| compound | space group | theory | mh* [m0] |
|---|---|---|---|
| Ba2GeTe2S2 | P21/m | ML-r2SCAN meta-GGA | 0.56 |
| rhombohedral Br3Li6Se4V | R3 | ML-r2SCAN meta-GGA | 2.76 |
| TlKCs2Br6 | R3 | ML-r²SCAN+rVV10 | 8.1 |
| triclinic Al3Ir2SbTe10 | P1 | ML-r²SCAN+rVV10 | 0.73 |
| triclinic Br3H13O4Si16 | P-1 | ML-r²SCAN+rVV10 | 2.51 |
| rhombohedral BaSrTe4Ti | R3 | ML-r²SCAN+rVV10 | 0.93 |
| rhombohedral F6MgS | R-3 | ML-r2SCAN meta-GGA | 7.5 |
| Li4Sn3O8 | P4/mbm | ML-r2SCAN meta-GGA | 2.73 |
| triclinic C4H6CoN14 | P-1 | ML-r²SCAN+rVV10 | 10.2 |
| orthorhombic BaO4P2 | Pbcm | ML-r2SCAN meta-GGA | 2.41 |
| orthorhombic DyIn5O21Sc8 | Cmc2_1 | ML-r²SCAN+rVV10 | 4.0 |
| triclinic C18H17FN2O | P-1 | ML-r²SCAN+rVV10 | 10.6 |
| monoclinic Al2GeSb2 | P2_1 | ML-r²SCAN+rVV10 | 0.37 |
| orthorhombic AgCrSe4Sn | Imma | ML-r2SCAN meta-GGA | 0.81 |
| B4H11NO2 | P21/c | ML-r²SCAN+rVV10 | 10.5 |
| monoclinic MgNpO7Si2 | C2 | ML-r²SCAN+U | 23.2 |